Rough figures, taken from calculations and perturbed at random.

Estimated transition level (0/2-) above Ev for a fluorine–fluorine defect pair (Fᵢ–Fᵢ) in 4H-SiC (approximate r²SCAN): about 1.7 eV.
The transition level (+/-) above Ev obtained with approximate PBE0 for a tin–tantalum defect pair (Sn(Hf)–Ta(Hf)) in monoclinic HfO₂ is about 4.66 eV.
The approximate HSE prediction for the transition level (2+/0) above Ev of Zr on Sc's site next to interstitial H in cubic Sc2O3 (Ia-3) is about 3.80 eV.
Checked the approximate HSE triple donor level (3+/2+) above Ev for a carbon–lithium defect pair (C(N)–Li(Al)) in w-AlN (remark: C_N–Li_Al(+3) can rearrange into a lower defect; C_N–Li_Al(+2) has rearranged away from the named sites; C_N–Li_Al can rearrange into a lower defect) and got about 1.1 eV.
With the approximate PBE0 functional, the transition level (3+/0) above Ev for Mg on Zn's site next to N on O's site in wurtzite ZnO (P63mc) (remark: the host may rearrange around Mg_Zn–N_O(+3)) works out to about 1.0 eV.
The approximate HSE data give the donor level (+/0) above Ev for a sulfur-for-carbon substitution next to a vanadium-for-silicon substitution in 4H-SiC as 2.70 eV.
Applied to a sulfur–vacancy defect pair (S(P)–V(P)) in ZB InP (remark: the host may rearrange around S_P–v_P(0)), approximate r²SCAN gives the transition level (2+/0) above Ev as about 1.3 eV.
For S on C's site next to interstitial C in C (Fd-3m) (remark: the host may rearrange around S_C–C_i(0); the host may rearrange around S_C–C_i(-1)), approximate r²SCAN gives the acceptor level (0/-) above Ev as about 4.23 eV.
Within approximate r²SCAN, the donor level (+/0) above Ev for an iron–nitrogen defect pair (Fe(Ga)–N(O)) in beta-Ga₂O₃ comes to 0.78 eV.
